Estimates for ideal, clean interfaces

When a MgTe (11-20)/Bi2TeO6 (010) stack is calculated with ML-r2SCAN+rVV10, the work of separation is 1.39 J m⁻².

When Cmcm HfTe5(010) on Cmc21 Cs2Se3(110) is calculated with ML-r2SCAN+rVV10 (remark: this method failed a lab check: work of separation), the work of separation is 0.25 J m⁻².

When an Ag2GeO3 (010)/PbO (100) stack is calculated with ML-r2SCAN+rVV10, the work of separation is 0.62 J m⁻².

We ran ML-r2SCAN+rVV10 on a LuRh2 (100)/MgS (100) stack (remark: this method failed a lab check: work of separation) and found that its work of separation is 1.5 J m⁻².

We ran ML-r2SCAN+rVV10 on a SrGa4 (101)/Ba2ZrO4 (001) stack (remark: this method failed a lab check: work of separation) and found that its work of separation is 0.99 J m⁻².

We ran ML-r2SCAN+rVV10 on a NbSb2 (10-1)/K2Pt (111) stack (remark: this method failed a lab check: work of separation) and found that its work of separation is 0.94 J m⁻².

We ran ML-r2SCAN+rVV10 on a SrPd2 (111)/TiO (001) stack and found that its work of separation is 1.76 J m⁻².

We ran ML-r2SCAN+rVV10 on Cmcm LaRh(001) on R-3m LiPb(11-20) and found that its work of separation is 1.44 J m⁻².

We ran ML-r2SCAN+rVV10 on a ThGe (100)/CaGeN2 (001) stack (remark: this method failed a lab check: work of separation) and found that its work of separation is 1.93 J m⁻².

When Pa-3 PdAs2(111) on F-43m CdSe(111)A is calculated with ML-r2SCAN+rVV10 (remark: this method failed a lab check: work of separation), the work of separation is 1.06 J m⁻².

When an A15 W (110)/LaMg (100) stack is calculated with ML-r2SCAN+rVV10, the work of separation is 2.91 J m⁻².

When a Ta2Se (001)/Nb3Au (100) stack is calculated with ML-r2SCAN+rVV10, the work of separation is 1.63 J m⁻².

When a TmMg (100)/Sr (0001) stack is calculated with ML-r2SCAN+rVV10, the work of separation is 1.42 J m⁻².

We ran ML-r2SCAN+rVV10 on a LaSF (001)/Bi2In4S9 (100) stack and found that its work of separation is 0.42 J m⁻².

When Fd-3m Si(110) on Cmcm Gd3NbO7(100) is calculated with ML-r2SCAN+rVV10, the work of separation is 1.51 J m⁻².

We ran ML-r2SCAN+rVV10 on a HfGeO4 (001)/trigonal La2O3 (0001) stack and found that its work of separation is 1.94 J m⁻².

We ran ML-r2SCAN+rVV10 on P4/mbm YB4(001) on Fm-3m Al(110) and found that its work of separation is 2.76 J m⁻².

We ran ML-r2SCAN+rVV10 on a NaHoS2 (10-14)/BaAgP (10-10) stack and found that its work of separation is 0.57 J m⁻².

When a MgPd (110)/Ge (110) stack is calculated with ML-r2SCAN+rVV10 (remark: this method failed a lab check: work of separation), the work of separation is 2.17 J m⁻².

When Pb(111) on VC(001) (rock salt structure) is calculated with ML-r2SCAN+rVV10 (remark: this method has passed no lab check, and failed one on pairs that react), the work of separation is 0.94 J m⁻².

We ran ML-r2SCAN+rVV10 on a PdSb2 (111)/Tm (0001) stack and found that its work of separation is 3.3 J m⁻².

We ran ML-r2SCAN+rVV10 on a B6P (0001)/LiI (100) stack and found that its work of separation is 0.6 J m⁻².

When P-31c Ti6O(10-10) on Pnma SrCaSn(100) is calculated with ML-r2SCAN+rVV10 (remark: this method failed a lab check: work of separation), the work of separation is 1.8 J m⁻².

When a cubic GeTe (110)/PtP2 (110) stack is calculated with ML-r2SCAN+rVV10, the work of separation is 1.75 J m⁻².